Estimated by a model fitted to DFT

| Crystal | Theory | Remark | Result |
|---|---|---|---|
| orthorhombic VB(010) grown on orthorhombic SrCO$_3$(001) | estimated r2SCAN+rVV10 | this method failed a lab check: work of separation | ideal work of separation (W$_{sep}$) 1.6 J m⁻² |
| hexagonal La(0001) grown on tetragonal HfO$_2$(101) | estimated r2SCAN+rVV10 | this method failed a lab check: work of separation | ideal work of separation (W$_{sep}$) 1.8 J m⁻² |
| Pb(111)/layered boron nitride-type BN(0001) interface | estimated r2SCAN+rVV10 | this method failed its lab check | separation work 0.3 J m⁻² |
| orthorhombic La$_2$TiO$_5$(001) grown on cubic BeTe(110) | estimated r2SCAN+rVV10 | - | ideal work of separation (W$_{sep}$) 1.8 J m⁻² |
| monoclinic XeF$_3$(10$\bar{1}$) grown on tetragonal BaSe$_3$(100) | estimated r2SCAN+rVV10 | - | ideal work of separation (W$_{sep}$) 1.5 J m⁻² |
| tetragonal ZrO$_2$(001) grown on triclinic CaGe$_2$O$_5$(10$\bar{1}$) | estimated r2SCAN+rVV10 | - | ideal work of separation (W$_{sep}$) 2 J m⁻² |
| tetragonal YSi$_2$(001) grown on cubic BaNbO$_3$(100) | estimated r2SCAN+rVV10 | - | ideal work of separation (W$_{sep}$) 2.1 J m⁻² |
| tetragonal NbBO$_4$(110) grown on cubic SrTiO$_3$(100) | estimated r2SCAN+rVV10 | - | ideal work of separation (W$_{sep}$) 1.3 J m⁻² |
| Al(111)/MgO(110) interface | estimated r2SCAN+rVV10 | this method failed a lab check: a work of adhesion's change between two substrates | separation work 1.9 J m⁻² |
| cubic Al(111) grown on hexagonal Y$_5$Si$_3$(0001) | estimated r2SCAN+rVV10 | - | ideal work of separation (W$_{sep}$) 2 J m⁻² |
| I41/amd Sn(101) on F-43m TaRuSb(110) | estimated r2SCAN+rVV10 | this method failed a lab check: work of separation | ideal work of separation (W$_{sep}$) 2.2 J m⁻² |
| hexagonal Ta$_5$N$_6$(0001) grown on orthorhombic GeF$_2$(101) | estimated r2SCAN+rVV10 | this method failed a lab check: work of separation | ideal work of separation (W$_{sep}$) 2.4 J m⁻² |
| P41212 Ti5Si4(100) on P213 PdGa(111) | estimated r2SCAN+rVV10 | - | ideal work of separation (W$_{sep}$) 3.8 J m⁻² |
| Pm-3m NiAl(110) on P-3m1 Ta2C(01-11) | estimated r2SCAN+rVV10 | - | ideal work of separation (W$_{sep}$) 3.3 J m⁻² |
| cubic TbHg(100) grown on cubic Cs(110) | estimated r2SCAN+rVV10 | - | ideal work of separation (W$_{sep}$) 0.6 J m⁻² |
| hexagonal Ti(10$\bar{1}$1) grown on rhombohedral Bi(0001) | estimated r2SCAN+rVV10 | - | ideal work of separation (W$_{sep}$) 2.1 J m⁻² |
| rhombohedral TlBiS$_2$(10$\bar{1}$4) grown on orthorhombic As$_2$O$_5$(100) | estimated r2SCAN+rVV10 | - | ideal work of separation (W$_{sep}$) 1.2 J m⁻² |
| P4/mmm CoPt(101) on P213 RuSi(110) | estimated r2SCAN+rVV10 | this method failed a lab check: work of separation | ideal work of separation (W$_{sep}$) 3.7 J m⁻² |
| orthorhombic Co$_2$Si(001) grown on tetragonal NbP(101) | estimated r2SCAN+rVV10 | - | ideal work of separation (W$_{sep}$) 3.4 J m⁻² |
| P21/m Ir4Si5(10-1) on P63/mmc Os(0001) | estimated r2SCAN+rVV10 | - | ideal work of separation (W$_{sep}$) 4.3 J m⁻² |
| orthorhombic V$_3$B$_4$(001) grown on cubic LaZn(110) | estimated r2SCAN+rVV10 | - | ideal work of separation (W$_{sep}$) 3.2 J m⁻² |
| Pm-3m CuAu3(100) on P42/mnm MgF2(110) | estimated r2SCAN+rVV10 | this method failed a lab check: work of separation | ideal work of separation (W$_{sep}$) 0.6 J m⁻² |
| hexagonal Sc$_5$Si$_3$(0001) grown on cubic ZrRu(100) | estimated r2SCAN+rVV10 | - | ideal work of separation (W$_{sep}$) 4.1 J m⁻² |
| orthorhombic Ba$_2$PdF$_6$(100) grown on tetragonal LaOBr(001) | estimated r2SCAN+rVV10 | - | ideal work of separation (W$_{sep}$) 0.9 J m⁻² |